Rough figures, taken from calculations and perturbed at random

approximate HSE06 predicts that a N interstitial beside Ti on the Si site in 4H-SiC (remark: Ti_Si–N_i can rearrange into a lower defect; N_i can rearrange into a lower defect) has an association energy for Ti_Si(0) + N_i(+1) → Ti_Si–N_i(+1) of 0.44 eV.
approximate r2SCAN predicts that the 0 state of mobile interstitial O in fluorite CaF2 has a migration barrier (in all three dimensions) of 0.27 eV.
approximate HSE06 gives a single C atom replacing Si immediately neighbouring an extra H atom between lattice sites in diamond cubic Si (Fd-3m) a +1/0 thermodynamic level below the CBM of 0.93 eV.
approximate r2SCAN gives vacancy-mediated S_As (V_As partner) with charge +2 in GaAs (F-43m) (zinc-blende) (remark: The guest and the vacancy have formal charges of one sign, so they may repel, and be kept together only by the definition) a diffusion barrier (in all three dimensions) of 2.35 eV.
approximate HSE06 predicts that Ti on the Al sublattice with substitutional Hf on the Al site as its nearest neighbour in wurtzite AlN has a 0/-1 level relative to the VBM of 5.16 eV.
approximate HSE06 predicts that lithium in place of one gallium atom beside germanium on the gallium site in wurtzite GaN has a binding energy (Fermi level at mid-gap) of 0.49 eV.
approximate r2SCAN gives vacancy-assisted Cl on O sites (with V_O) with charge +1 in La2O3 (hexagonal) (remark: If the spin changes on the way, to 2 unpaired electrons, the barrier in r2SCAN could be as low as 2.40 eV; If the spin changes on the way, to 2 unpaired electrons, the barrier in HSE06 could be as low as 2.57 eV) a hopping barrier for long-range diffusion (within the (0 0 1) plane) of 2.58 eV.
approximate HSE06 gives Al on the Si site in ZrSiO4 (I41/amd) a +1/0 level, VBM-referenced of -0.38 eV.
approximate HSE06 predicts that an extra, interstitial H atom beside C in place of one O atom in α-Al2O3 has a transition level above valence band (+3/+1) of 1.96 eV.
approximate r2SCAN gives the interstitial H atom in charge state +1 in BN (P63/mmc) (hexagonal) a migration energy (within the (0 0 1) plane) of 0.6 eV.
approximate HSE06 gives Ru(i)^+1 in ZrO2 (monoclinic, unpaired electrons: 1) an energy barrier for diffusion (excluding formation) (within the (1 0 0) plane) of 2.91 eV.
approximate HSE06 gives La on Hf's site next to Zr on Hf's site in polar orthorhombic HfO2 a binding energy (positive if they attract) (La_Hf(-1) + Zr_Hf(0) → La_Hf–Zr_Hf(-1)) of 0.31 eV.
approximate r2SCAN predicts that Ga on interstitial sites carrying total charge +1 in Y3Al5O12 (garnet) has a hopping barrier for long-range diffusion (in all three dimensions) of 0.67 eV.
approximate HSE06 gives Be at a Ga site next to Zr on the Ga site in β-Ga2O3 a E_C − ε(+1/0) of 3.7 eV.
approximate HSE06 gives one F atom in place of a host O atom in the first coordination shell of substitutional Ti on the Hf site in hafnon (HfSiO4) a thermodynamic 0/-1 level above the valence band of 5.48 eV.
approximate HSE06 gives the Sc_Hf-Ti_Hf complex in Hf0.5Zr0.5O2 in hafnia's polar orthorhombic form, with Hf and Zr in alternate (001) planes (remark: the host may rearrange around Sc_Hf–Ti_Hf(+1)) a E_C − ε(+1/0) of 5.58 eV.
approximate r2SCAN predicts that Cl_O bound to a nearest-neighbour O vacancy, q = +3 in GeO2 (α-quartz) (remark: The guest and the vacancy have formal charges of one sign, so they may repel, and be kept together only by the definition) has a long-range migration barrier (along [0 0 1]) of 2.51 eV.
approximate HSE06 predicts that Mg at a site normally held by C next to one As atom in place of a host C atom in diamond has a E_B (neutral) of 5.31 eV.
approximate HSE06 gives the O vacancy beside substitutional N on the O sublattice in α-quartz SiO2 (P3221) (remark: N_O–v_O(0) has rearranged away from the named sites) a complex binding energy with E_F at mid-gap of 1.69 eV.
approximate r2SCAN gives Mn_int, q = +2 in InP (F-43m) (zinc-blende, unpaired electrons: 5) an energy barrier for diffusion (excluding formation) (in all three dimensions) of 1.05 eV.
approximate HSE06 gives Zn occupying one Sn site paired with the Al_Sn substitutional defect at nearest-neighbour distance in rutile SnO2 a location of ε(-2/-3) above the valence band edge of 1.88 eV.
approximate HSE06 predicts that a N atom occupying a Se site in 2H-WSe2 (P63/mmc) has a 0/-1 thermodynamic level (from VBM) of 0.39 eV.
approximate r2SCAN predicts that vacancy-mediated Pt_Ta (V_Ta partner) in WC-type TaN has a long-range migration barrier (within the (0 0 1) plane) of 3.36 eV.
approximate r2SCAN predicts that Cl in interstitial configuration in charge state -1 in bulk 2H-MoS2 (remark: r2SCAN's barrier changed by -0.26 eV from the smaller supercell to the larger, so it may not be converged in the cell's size) has a long-range migration barrier (within the (0 0 1) plane) of 0.96 eV.
approximate HSE06 predicts that the Si-on-Sc substitution adjacent to N on the O sublattice in cubic Sc2O3 (Ia-3) has a binding energy for N_O(-1) + Si_Sc(+1) → N_O–Si_Sc(0) of 0.86 eV.
approximate HSE06 gives H at an interstitial site adjacent to W at a site normally held by In in bixbyite In2O3 (Ia-3) a pair binding energy for a Fermi level at the host's own trapped hole's level of -0.77 eV.
approximate HSE06 gives a vacant Ga site in the first coordination shell of a single Al atom replacing Zn in crystalline InGaZnO4, with Ga and Zn ordered in rows (remark: the host may rearrange around Al_Zn–v_Ga(+1); Al_Zn–v_Ga(-2) can rearrange into a lower defect; Al_Zn–v_Ga can rearrange into a lower defect) a (+1/-2) level measured from the valence band maximum of 1.49 eV.
approximate HSE06 gives a vacancy on the W sublattice with the O-on-S substitution as its nearest neighbour in 2H-WS2 (P63/mmc) a binding energy for O_S(0) + v_W(-1) → O_S–v_W(-1) of 0.58 eV.
approximate HSE06 gives the Sc_Mg-Sc_Mg pair in rock-salt MgO an equilibrium binding energy at mid-gap of -0.33 eV.